Estimates for ideal, clean interfaces

surrogate r²SCAN+rVV10 run on cubic ScS(100)/orthorhombic La3TaO7(001) (remark: this method failed a lab check: work of separation) finished: work of separation = 1.55 J/m²
surrogate r²SCAN+rVV10 run on cubic TiIr3(110)/rutile IrO2(100) finished: work of separation = 3.7 J/m²